Neural-network predictions for real and hypothetical materials (not calculations):

ML-r2SCAN+D3 gives MgGeS glass (atomic ratio Mg:Ge:S = 20:15:65) (remark: a learned potential made the glass) a formation energy of -0.7 eV/atom. ML-r2SCAN gives Si$_{18.5}$La$_{7.8}$Ta$_{6.4}$Al$_1$O$_{66.3}$ glass (remark: a learned potential made the glass) a formation energy of -3.1 eV/atom. ML-r2SCAN gives Y$_{24.3}$Si$_{16.2}$O$_{41.1}$N$_{18.5}$ glass (remark: a learned potential made the glass) a formation energy of -2.8 eV/atom. ML-r2SCAN predicts that Si$_{21.9}$La$_{17.9}$O$_{39.1}$N$_{21.1}$ glass (remark: a learned potential made the glass) has a formation energy of -2.6 eV/atom. ML-r2SCAN predicts that amorphous Si87Ti10Y3 oxide (remark: a learned potential made the glass) has a formation energy of -3.0 eV/atom. ML-r2SCAN+D3 gives GeAsSbSeS glass (atomic ratio Ge:As:Sb:Se:S = 5:27:7:10:51) (remark: a learned potential made the glass) a formation energy of -0.1 eV/atom. ML-r2SCAN gives Si$_{25.4}$Ta$_{6.8}$O$_{67.8}$ glass (remark: a learned potential made the glass) a formation energy of -2.9 eV/atom. ML-r2SCAN predicts that Al$_{19.8}$Si$_{19.4}$Ta$_{1.2}$O$_{35.8}$N$_{23.8}$ glass (remark: a learned potential made the glass) has a formation energy of -2.2 eV/atom. ML-r2SCAN gives Sr$_{22.2}$Si$_{14.5}$Mg$_6$O$_{57.3}$ glass (remark: a learned potential made the glass) a formation energy of -3.2 eV/atom. ML-r2SCAN gives Si$_{25.6}$La$_{7.8}$Y$_{3.7}$O$_{51.5}$N$_{11.3}$ glass (remark: a learned potential made the glass) a formation energy of -2.8 eV/atom. ML-r2SCAN predicts that Mg$_{20.2}$Al$_{10.5}$Si$_{9.7}$Y$_{1.7}$O$_{57.9}$ glass (remark: a learned potential made the glass) has a formation energy of -3.0 eV/atom. ML-r2SCAN+D3 gives GeTeS glass (atomic ratio Ge:Te:S = 14:64:22) (remark: a learned potential made the glass) a formation energy of 0.0 eV/atom. ML-r2SCAN gives La$_{19}$Al$_{14}$Si$_{5.8}$O$_{61.2}$ glass (remark: a learned potential made the glass) a formation energy of -3.4 eV/atom. ML-r2SCAN predicts that Si$_{14.1}$Y$_{11.6}$Zr$_{9.5}$O$_{64.7}$ glass (remark: a learned potential made the glass) has a formation energy of -3.4 eV/atom. ML-r2SCAN+D3 predicts that amorphous As60Ge9Se31 (remark: a learned potential made the glass) has a formation energy of 0.0 eV/atom. ML-r2SCAN+D3 gives GaGeSiSe glass (atomic ratio Ga:Ge:Si:Se = 7:32:24:37) (remark: a learned potential made the glass) a formation energy of -0.1 eV/atom.